To the reader: each result here is what a machine-learned model estimates the named functional would give, not a calculation or measurement. Some random noise has been added.

As for the vanadium interstitial adjacent to the Cr interstitial in diamond cubic silicon (Fd-3m), the E_bind for neutral defects (energy cost of separating the pair) with surrogate HSE06 comes out at about 0.96 eV.
For a dopant-vacancy complex of composition Se3AlV in Si-I, the surrogate HSE06 total neutral-cluster binding energy is about 8.7 eV.
In the case of a Pdᵢ-Wᵢ pair in diamond cubic Si (Fd3̄m, #227), the association energy (neutral defects, energy cost of separating the pair) from surrogate HSE06 is about 1.3 eV.
The binding energy (positive if they attract) (between neutral defects) obtained with surrogate HSE06 for the lithium-tin pair (Li<sub>i</sub>–Sn<sub>Ge</sub>) in zinc-blende SiGe (ordered alloy) is 0.34 eV.
Entry for Au on Si's site next to Sn on Ge's site in zinc-blende SiGe (F-43m, an ordered alloy): surrogate HSE06 binding energy E_b for neutral pair from neutral constituents (> 0 is attractive) = about 0.0 eV.
If surrogate HSE06 is used for Fe on Si's site next to interstitial W in diamond cubic Si (Fd-3m), the resulting Eb (positive if bound) for neutral pair from neutral constituents is about 1.76 eV.
Turning to Li on Ge's site next to O on Ge's site in zinc-blende SiGe (F-43m, an ordered alloy), the surrogate HSE06 Eb for neutral defects (positive = bound) amounts to about 2.53 eV.
